Estimated by a model fitted to DFT

According to estimated HSE06, interstitial Co next to interstitial F in C (Fd-3m) has a pair binding energy (Co_i(0) + F_i(-1) → Co_i–F_i(-1)) of 0.73 eV.
According to ML-predicted HSE06, the nearest-neighbour configuration of Y at a site normally held by Ga and O at a site normally held by N in wurtzite GaN has a binding energy for E_F pinned at mid-gap of 0.45 eV.
At the ML-estimated HSE06 level, the V_Al defect adjacent to I occupying one O site in sapphire (Al2O3) shows a binding energy (positive if they attract) (I_O(+1) + v_Al(+1) → I_O–v_Al(+2)) of 5.39 eV.
At the surrogate HSE06 level, the W_Zr substitutional defect paired with Y at a site normally held by Hf at nearest-neighbour distance in HfZrO4 (Pc) (an ordered alloy) shows a binding energy for W_Zr(+1) + Y_Hf(-1) → W_Zr–Y_Hf(0) of 0.33 eV.
At the ML-predicted HSE06 level, the Zr-on-C substitution as a nearest neighbour of the Si vacancy in β-SiC shows a binding energy (positive if they attract) (Zr_C(0) + v_Si(-1) → Zr_C–v_Si(-1)) of 4.41 eV.
At the estimated HSE06 level, boron at a gallium site paired with a beryllium atom occupying a gallium site in zinc-blende GaAs shows a neutral binding energy of -0.07 eV.
According to estimated HSE06, Ta on the Hf sublattice directly beside W substituting for Hf in HfO2 (Pca21) has a binding energy of the pair in charge state 0 of 0.24 eV.
At the ML-estimated HSE06 level, one Cd atom in place of a host Zr atom paired with the Si_Zr substitutional defect at nearest-neighbour distance in m-ZrO2 shows a charge-neutral pair binding energy of 0.96 eV.